# Output of a DFT surrogate for materials that may not exist

intermetallic ZrPt5 in Cmmm was studied in ML-r²SCAN (remark: probably metallic, and in good metals electrons carry most of the heat), where its minimum lattice thermal conductivity equals 0.760 W/(m K).
La2CuAs3Ga4 in P-4m2 was studied in ML-r²SCAN (remark: probably metallic, and in good metals electrons carry most of the heat), where its minimum lattice thermal conductivity equals 0.651 W/(m K).
H3PO2 in P-62m was studied in ML-r²SCAN, where its minimum lattice thermal conductivity equals 0.97 W/(m K).
CdZnGe2As4 in I-42m was studied in ML-r²SCAN (remark: probably metallic, and in good metals electrons carry most of the heat), where its minimum lattice thermal conductivity equals 0.639 W/(m K).
Within ML-r²SCAN, the zirconium cobalt lithium silicide Zr4CoLiSi2 in Pm (remark: probably metallic, and in good metals electrons carry most of the heat) is found to have a minimum lattice thermal conductivity of 1.05 W/(m K).
intermetallic Au4ZnBi in P4/mmm was studied in ML-r²SCAN (remark: probably metallic, and in good metals electrons carry most of the heat), where its minimum lattice thermal conductivity equals 0.380 W/(m K).
intermetallic Mg9AlInAu6 in Amm2 was studied in ML-r²SCAN (remark: probably metallic, and in good metals electrons carry most of the heat), where its minimum lattice thermal conductivity equals 0.595 W/(m K).
Si5H7N3OSe2 in P-1 was studied in ML-r²SCAN+rVV10, where its minimum lattice thermal conductivity equals 0.698 W/(m K).
C8H9N3O in P-1 was studied in ML-r²SCAN+rVV10, where its minimum lattice thermal conductivity equals 1.07 W/(m K).
Within ML-r²SCAN+U, Ni4As5PbO16 in P-1 is found to have a minimum lattice thermal conductivity of 1.15 W/(m K).
ZnNF in C2/m was studied in ML-r²SCAN, where its minimum lattice thermal conductivity equals 0.684 W/(m K).
manganese metasilicate (MnSiO3) in C2/c was studied in ML-r²SCAN+U, where its minimum lattice thermal conductivity equals 1.50 W/(m K).
Ba3Te2S in P-3m1 was studied in ML-r²SCAN+rVV10, where its minimum lattice thermal conductivity equals 0.374 W/(m K).
Ba3Cr4Bi2 in C2/m was studied in ML-r²SCAN+rVV10 (remark: probably metallic, and in good metals electrons carry most of the heat), where its minimum lattice thermal conductivity equals 0.376 W/(m K).
the tin scandium chromium telluride SnScCr2Te4 in P4mm was studied in ML-r²SCAN (remark: probably metallic, and in good metals electrons carry most of the heat), where its minimum lattice thermal conductivity equals 0.485 W/(m K).
Within ML-r²SCAN, intermetallic Pd9Al2Ga in P4/mmm (remark: probably metallic, and in good metals electrons carry most of the heat) is found to have a minimum lattice thermal conductivity of 0.86 W/(m K).
Within ML-r²SCAN, intermetallic ScMnRu in Imma (remark: probably metallic, and in good metals electrons carry most of the heat) is found to have a minimum lattice thermal conductivity of 0.92 W/(m K).
Within ML-r²SCAN, BaSr2TiGa in P4/mmm (remark: probably metallic, and in good metals electrons carry most of the heat) is found to have a minimum lattice thermal conductivity of 0.357 W/(m K).
Within ML-r²SCAN, Rb3As6N11 in P4132 is found to have a minimum lattice thermal conductivity of 0.812 W/(m K).
LiFe4Cu2Ir2S6 in I4/mmm was studied in ML-r²SCAN (remark: probably metallic, and in good metals electrons carry most of the heat), where its minimum lattice thermal conductivity equals 0.88 W/(m K).
Y8CuPd7 in Fm-3m was studied in ML-r²SCAN (remark: probably metallic, and in good metals electrons carry most of the heat), where its minimum lattice thermal conductivity equals 0.617 W/(m K).
Within ML-r²SCAN, intermetallic Hf2Rh9In in P4/mmm (remark: probably metallic, and in good metals electrons carry most of the heat) is found to have a minimum lattice thermal conductivity of 1.00 W/(m K).
Within ML-r²SCAN, Mg29Zr2Ga2GePd in P-62m (remark: probably metallic, and in good metals electrons carry most of the heat) is found to have a minimum lattice thermal conductivity of 0.85 W/(m K).
Within ML-r²SCAN, NdTaTiNbSi4Sb4 in P4mm (remark: probably metallic, and in good metals electrons carry most of the heat) is found to have a minimum lattice thermal conductivity of 0.95 W/(m K).